Surrogate-model predictions for possibly hypothetical materials:

When Ti3Co7TeS11 (space group F-43m) is calculated with ML-r2SCAN meta-GGA, the density is 4.39 g/cm³.
When the (110) face of MgMnSi2O6 (space group C2/c) (from the bulk band edges) is calculated with ML-HSE06 hybrid DFT, the electron affinity is 2.50 eV.
When Ca3Ti (space group Pm-3m) is calculated with ML-r2SCAN+rVV10, the states at Fermi level is 0.83 per eV per atom.
When Mn2CaAuN (space group P4/mmm) is calculated with ML-r2SCAN meta-GGA, the interband ε2 (5 eV) is 5.83.
When K (110) on top of CaF2 (111) is calculated with ML-r2SCAN+rVV10, the spacing is 2.70 Å.
When Fr2Li2UTe4 (space group C2/m) (at 300 K) is calculated with ML-r2SCAN+rVV10, the isochoric heat capacity is 1.10 MJ/(m³ K).
When BaCaErSbO6 (space group R3) is calculated with ML-r2SCAN meta-GGA, the distance to the next valence band is 0.005 eV.
We ran ML-r2SCAN meta-GGA on Ba2TcPd3Sb4 (space group P-4m2) and found that its reflectance (dip in reflectance) is 31.8 %.